Estimates for ideal, clean interfaces

Crystal  Functional  Remark  Work of separation W_sep [J m⁻²]
film of YI3(0001) on cubic ZnS(111)A  ML-predicted r2SCAN+rVV10  -  0.5
film of Cr2AlC(0001) on ε-GaSe(0001)  ML-predicted r2SCAN+rVV10  this method failed a lab check: work of separation  1.4
film of LaSe(100) on TiIr3(100)  ML-predicted r2SCAN+rVV10  -  2.8
film of Cr3Si(110) on Sn(100)  ML-predicted r2SCAN+rVV10  -  3.3
film of TaS2(0001) on MgRh2O4(111)  ML-predicted r2SCAN+rVV10  this method failed a lab check: work of separation  1.5
film of Ca2SnO4(010) on K2PdCl6(111)  ML-predicted r2SCAN+rVV10  -  0.8
Im-3m Li(110) on R-3c Cr2O3(0001)  ML-predicted r2SCAN+rVV10  this method failed a lab check: work of separation  3.5
film of Ta3Al2C(100) on KBr(100)  ML-predicted r2SCAN+rVV10  this method failed a lab check: work of separation  0.6